compound & symmetry & method & ρλ [×10⁻¹⁶ Ω m²] \\
\hline
YMgInGa & F-43m, No. 216 & ML-r2SCAN & 14 \\